According to ML-r²SCAN+U, with HSE06's ε∞, Li2Bi2CrSbO8 (Cm) has an ε(0) of 24. According to ML-r²SCAN+D4, C14H16N2S (P-1) has an ε(0) of 4.0. At the ML-DFT (r2SCAN) level, triclinic KAg2VS4 (#2) shows an ε(0) of 10. According to ML-r²SCAN+U+rVV10 and HSE06, SrCaV2O6 (Fdd2) has an ε(0) of 39. According to ML-r²SCANh, KHI2 (P21/c) has an ε(0) of 7. At the ML-r²SCAN and r²SCAN+rVV10 level, LiGa2GeSe5 (P63/mmc) shows an ε(0) of 14. According to ML-r²SCAN+U and HSE06, perovskite ErVO3 has an ε(0) of 17. According to ML-DFT (r2SCAN), orthorhombic GaAsO4 (#62) has an ε(0) of 10. At the ML-r²SCAN+rVV10 and PBEsol+U level, Bi2Te3 (Fmm2) shows an ε(0) of 70. According to ML-r²SCAN and r²SCAN+rVV10, NbSbF10 (P-1) has an ε(0) of 5.0. At the ML-r²SCAN+U, with HSE06's ε∞ level, cubic Ir2Mo3O12 (#230) shows an ε(0) of 7. At the ML-PBEsol+U level, orthorhombic Ba11Ca3Cu2O16 (#40) shows an ε(0) of 24. According to ML-r²SCAN+rVV10 and HSE06, Ba4Te2S4I5 (I4/m) has an ε(0) of 11. According to ML-DFT (r2SCAN), triclinic SnV2O7 (#2) has an ε(0) of 10. According to ML-r²SCAN and r²SCAN+rVV10, monoclinic LaIn2AlSe6 (#15) has an ε(0) of 13. At the ML-r²SCAN+U, with HSE06's ε∞ level, Mn3OF8 (Cc) shows an ε(0) of 7. At the ML-PBE0 level, CaClF5 (P-1) shows an ε(0) of 5.4. According to ML-r²SCAN and r²SCAN+rVV10, monoclinic SrAgAuSiSe4 (#5) has an ε(0) of 14. At the ML-DFT (r2SCAN) level, tetragonal Ba3IrO5 (#100) shows an ε(0) of 22. At the ML-r²SCAN, with HSE06's ε∞ level, Pb15Zr16PoO48 (P1) shows an ε(0) of 52. According to ML-r²SCAN+U and HSE06, Ca3Fe2O4Br2 (I4/mmm) has an ε(0) of 13. According to ML-DFT (r2SCAN), rhombohedral MgIn2Se2S2 (#166) has an ε(0) of 10. At the ML-r²SCAN, with HSE06's ε∞ level, CaSc2F8 (I-42m) shows an ε(0) of 9. At the ML-r²SCAN+U, with HSE06's ε∞ level, cubic CaGd2O4 (#227) shows an ε(0) of 14. According to ML-r²SCAN+U and HSE06, rhombohedral MnTiO3 (#148) has an ε(0) of 22. At the ML-r²SCAN and r²SCAN+rVV10 level, triclinic YScTe2S2 (#1) shows an ε(0) of 22. At the ML-hybrid DFT (HSE06) level, monoclinic Sr3WO6 (#14) shows an ε(0) of 22. At the ML-r²SCAN+U, with HSE06's ε∞ level, CaAl2GeO6 (P-1) shows an ε(0) of 9. At the ML-r²SCANh level, orthorhombic AgTaO3 (#59) shows an ε(0) of 95. At the ML-DFT (r2SCAN) level, Li5Ta3O10 (P3m1) shows an ε(0) of 26. At the ML-r²SCAN and HSE06 level, triclinic Ba4Sr4LuAg2BiO16 (#2) shows an ε(0) of 20. According to ML-DFT (r2SCAN), triclinic Rb3Sr3Nb4C3O18F5 (#2) has an ε(0) of 10.